Surrogate-model predictions

Q: What does ML-estimated HSE06 give for Ca on Al's site next to Li on La's site in rhombohedral LaAlO3 (R-3c) (remark: shallow levels aren't counted)?
A: The ε(0/-1) − E_V is 0.77 eV.

Q: What does ML-estimated HSE06 give for a complex of yttrium substituting for silicon and a hydrogen interstitial in α-quartz SiO2 (remark: shallow levels aren't counted)?
A: The +1/0 ionization level above the VBM is 1.01 eV.

Q: What does ML-predicted HSE06 give for an extra F atom between lattice sites and Ba occupying one Mg site on neighbouring sites in rock-salt MgO (remark: shallow levels aren't counted)?
A: The E(+2/+1) − E_VBM is 0.12 eV.

Q: What does surrogate HSE06 give for Ge on the Al site paired with interstitial Cr in wurtzite AlN (remark: shallow levels aren't counted)?
A: The location of ε(+2/+1) above the valence band edge is 3.05 eV.

Q: What does ML-HSE06 give for a single Sn atom replacing B paired with Si occupying one N site at nearest-neighbour distance in cubic BN (remark: shallow levels aren't counted)?
A: The (+4/+3) level measured from the valence band maximum is 0.04 eV.

Task: estimate the ML-estimated HSE06 result for Te substituting for Si beside Pd in place of one Si atom in diamond cubic Si (Fd-3m) (remark: shallow levels aren't counted).
Answer: +1/0 ionization level above the VBM 0.69 eV

Q: What does surrogate HSE06 give for O at a site normally held by Al with H at an interstitial site as its nearest neighbour in θ-Al2O3 (remark: shallow levels aren't counted)?
A: The transition level above valence band (+2/+1) is 1.91 eV.

Task: estimate the surrogate HSE06 result for P on O's site next to Re on Zn's site in wurtzite ZnO (remark: shallow levels aren't counted).
Answer: ε(+2/+1) − E_V 1.7 eV

Task: estimate the estimated HSE06 result for a nitrogen vacancy beside sulfur at a nitrogen site in wurtzite GaN (P63mc) (remark: shallow levels aren't counted).
Answer: transition level for +1/0 relative to the VBM 2.57 eV

Q: What does ML-estimated HSE06 give for the Ba-on-Hf substitution in the first coordination shell of the N_i defect in monoclinic HfO2 (remark: shallow levels aren't counted)?
A: The E(+3/+1) − E_VBM is 0.85 eV.

Q: What does ML-predicted HSE06 give for nitrogen in place of one fluorine atom next to a Co_i interstitial in fluorite CaF2 (remark: shallow levels aren't counted)?
A: The ε(+3/+2) referenced to the valence band edge is 1.62 eV.

Q: What does surrogate HSE06 give for Mg on Ce's site next to Nb on Ce's site in ceria (CeO2) (remark: shallow levels aren't counted)?
A: The -1/-2 thermodynamic level (from VBM) is 3.35 eV.

Task: estimate the ML-estimated HSE06 result for germanium replacing a tin atom paired with the oxygen vacancy in rutile SnO2 (P42/mnm) (remark: shallow levels aren't counted).
Answer: E(+2/0) − E_VBM 2.46 eV

Q: What does ML-HSE06 give for a complex of C on the Si site and a Cu atom at an interstitial site in SiGe, ordered as zinc blende (the real alloy is random) (remark: shallow levels aren't counted)?
A: The ε(+1/0) above the valence band maximum is 0.83 eV.

Q: What does ML-predicted HSE06 give for a nearest-neighbor pair of an extra, interstitial N atom and substitutional Se on the O sublattice in cubic Y2O3 (Ia-3) (remark: shallow levels aren't counted)?
A: The transition level above valence band (-1/-2) is 4.09 eV.

Q: What does estimated HSE06 give for Fe on the Sr sublattice next to a single S atom replacing O in tetragonal SrTiO3 (remark: shallow levels aren't counted)?
A: The position of the +8/+7 level above the VBM is 0.32 eV.

Task: estimate the surrogate HSE06 result for substitutional lithium on the silicon sublattice beside germanium substituting for silicon in β-Si3N4 (remark: shallow levels aren't counted).
Answer: ε(-2/-3) − E_V 2.55 eV

Task: estimate the surrogate HSE06 result for the nearest-neighbour pair of a single Mg atom replacing Zr and the F-on-O substitution in zircon, ZrSiO4 (remark: shallow levels aren't counted).
Answer: transition level above valence band (-1/-3) 6.24 eV

Task: estimate the ML-predicted HSE06 result for Be substituting for Si immediately neighbouring Ta at a site normally held by Si in 4H-SiC (remark: shallow levels aren't counted).
Answer: position of the 0/-1 level above the VBM 0.59 eV

Q: What does estimated HSE06 give for the S_O-K_i pair in beta-Ga2O3 (remark: shallow levels aren't counted)?
A: The +3/+1 charge-state transition energy above the VBM is 1.29 eV.

Q: What does ML-predicted HSE06 give for a Ni_i interstitial paired with a Ni interstitial in zinc-blende AlAs (F-43m) (remark: shallow levels aren't counted)?
A: The thermodynamic +1/0 level above the valence band is 0.58 eV.

Task: estimate the surrogate HSE06 result for the nearest-neighbour configuration of substitutional Mn on the Ga site and Zr at a site normally held by In in InGaZnO4 (P2/m) (an ordered alloy) (remark: shallow levels aren't counted).
Answer: +3/+2 thermodynamic level (from VBM) 0.13 eV

Q: What does surrogate HSE06 give for Mn replacing a Ga atom next to Zn replacing a Ga atom in cubic GaAs (remark: shallow levels aren't counted)?
A: The -1/-2 ionization level above the VBM is 0.67 eV.

Q: What does surrogate HSE06 give for the nearest-neighbour pair of Zr at a site normally held by Ti and the Mo_Ti substitutional defect in rutile TiO2 (remark: shallow levels aren't counted)?
A: The transition level above valence band (+1/0) is 2.87 eV.

Task: estimate the surrogate HSE06 result for one F atom in place of a host S atom with an interstitial Cr atom as its nearest neighbour in zinc-blende ZnS (remark: shallow levels aren't counted).
Answer: ε(+1/0) referenced to the valence band edge 2.44 eV

Q: What does surrogate HSE06 give for the Hf_Mo-H_i pair in 2H-MoS2 (remark: shallow levels aren't counted)?
A: The location of ε(0/-1) above the valence band edge is 0.15 eV.

Q: What does surrogate HSE06 give for the nearest-neighbour configuration of Ge on the W sublattice and Se occupying one S site in 2H-WS2 (remark: shallow levels aren't counted)?
A: The thermodynamic -1/-2 level above the valence band is 0.69 eV.

Q: What does ML-estimated HSE06 give for the W_Hf substitutional defect as a nearest neighbour of Mn occupying one Hf site in hafnon, HfSiO4 (remark: shallow levels aren't counted)?
A: The (+2/+1) level measured from the valence band maximum is 1.8 eV.

Q: What does ML-HSE06 give for a magnesium atom occupying a tin site beside substitutional arsenic on the oxygen sublattice in litharge-type SnO (remark: shallow levels aren't counted)?
A: The transition level above valence band (0/-1) is 0.32 eV.

Q: What does surrogate HSE06 give for the first-neighbour pair formed by one P atom in place of a host In atom and Nb substituting for In in zinc-blende InP (F-43m) (remark: shallow levels aren't counted)?
A: The transition level for +3/+2 relative to the VBM is 0.24 eV.

Q: What does ML-HSE06 give for Sr on the Zr sublattice as a nearest neighbour of Ni on the Zr sublattice in monoclinic ZrO2 (P21/c) (remark: shallow levels aren't counted)?
A: The energy of the -3/-4 transition above the valence band top is 2.21 eV.

Q: What does surrogate HSE06 give for a W_Hf substitution beside beryllium in place of one hafnium atom in Hf0.5Zr0.5O2 in hafnia's polar orthorhombic form, with Hf and Zr in alternate (001) planes (remark: shallow levels aren't counted)?
A: The -5/-6 thermodynamic level (from VBM) is 5.53 eV.